Estimates, from a fitted model

Assume the ML-estimated high-frequency dielectric constant of NaYb2O5 is 3.83.

Summary
CrAg3Cl6
ML-estimated ion-clamped dielectric constant: 4.14